Estimates, from a fitted model

compound | ML-estimated polycrystalline shear modulus [GPa]
Cd2Te2Cl2O5, 17.8
TbAg3Au7, 30.3
V6Zn24C7, 67
PdCr2, 75
Eu2Pt2Pb, 29.4
V2Al20.16In0.04, 45.3
Rb3InP2, 9.3
B0.0138Sn0.0012SiC1.017 [P63mc], 181